Machine-learning estimates, not calculations

compound	theory	remark	work per unit area to separate the interface into two free surfaces [J/m2]
film of ScRh₃(110) [Pm-3m] on LaMg(111) [Pm-3m]	surrogate r²SCAN+rVV10	-	3.82
film of LaH₂(110) [Fm-3m] on InS(010) [Pnnm]	surrogate r²SCAN+rVV10	this method failed a lab check: work of separation	2.21